Estimated by a model fitted to DFT

- film of body-centered tetragonal In(110) on cubic BaZrO3(110): ML-predicted r2SCAN+rVV10 (remark: this method failed a lab check: work of separation) work of separation (WoS) 0.75 J/m²
- film of L12 Ni3Si(111) on monoclinic As2Se3(010): ML-predicted r2SCAN+rVV10 (remark: this method failed a lab check: work of separation) work of separation (WoS) 1.26 J/m²
- Pm-3m VIr3(110) on P3221 SiO2(10-10): ML-predicted r2SCAN+rVV10 (remark: this method failed a lab check: work of separation) work of separation (WoS) 3.12 J/m²
- film of orthorhombic Bi2O2S(011) on orthorhombic BaTiO3(100): ML-predicted r2SCAN+rVV10 work of separation (WoS) 1.05 J/m²
- Ga(010)/YB6(111) (calcium hexaboride structure) stack: ML-predicted r2SCAN+rVV10 (remark: this method has passed no lab check, and failed one on pairs that react) interfacial cleavage energy 1.22 J/m²
- film of Pu2C3-type Y2C3(110) on cubic PbTiO3(100): ML-predicted r2SCAN+rVV10 (remark: this method failed a lab check: work of separation) work of separation (WoS) 2.99 J/m²
- film of tetragonal MgAs4(100) on cubic LiBr(100): ML-predicted r2SCAN+rVV10 work of separation (WoS) 0.24 J/m²
- film of orthorhombic Nb3B4(001) on orthorhombic Cu3Ge(100): ML-predicted r2SCAN+rVV10 work of separation (WoS) 3.55 J/m²